- K6Bi2N in Amm2, (011) face: ML-r²SCAN+rVV10 surface energy γ 0.28 J/m^2
- SiBaAlPOx glass (Si:Ba:Al:P = 74:12:9:5): ML-r²SCAN+rVV10 (remark: a learned potential made the glass) mass density ρm 2.76 g/cm³
- RbMnPuO6 in P312: ML-r2SCAN Tr(κL)/3 of the isotopically pure material at 300 K (BTE, r2SCAN functional) 3.4 W/(m K)
- Cs2CdGeTe4 in C2/c: ML-HSE06 predicted energy band gap 1.30 eV
- Ba2CaC6O6N6 in P-1, (001) face: ML-r2SCAN surface energy γ 0.36 J/m^2
- ZnMgSiOx glass (Zn:Mg:Si = 67:26:7): ML-r²SCAN+rVV10 (remark: a learned potential made the glass) elastic modulus (E) 95 GPa
- Ag3SnSe2S2 in C2: ML-r²SCAN+rVV10 K0 55 GPa
- interface between La0.7Sc0.3O1.5 and 4H-SiC: ML-r²SCAN with hybrid band edges (remark: a learned potential made the glass; this method failed a lab check) electron barrier height 0.25 eV
- Ge3TeSe2 in P3m1, hydrogen interstitial defect (H_i), in the growth limit that most favours this defect: ML-r²SCAN+rVV10 with HSE06 band edges (remark: further charges may be stable) defect formation energy E^f for a mid-gap Fermi level 1.59 eV
- Si/Si0.15625Ge0.84375 heterojunction grown on Si0.5Ge0.5(110): ML-HSE06 + SOC (remark: this method failed a lab check) conduction band discontinuity ΔEc (positive if higher in the second layer) 0.41 eV
- F-43m CdSe(110) on P4/nmm BiOF(001): ML-r²SCAN+rVV10 with HSE06 band edges valence band discontinuity ΔEv (positive if higher in the film) 2.08 eV
- NiRhSn in Pnma, (101) face: ML-r2SCAN ΔE_OH* (r2SCAN) -0.16 eV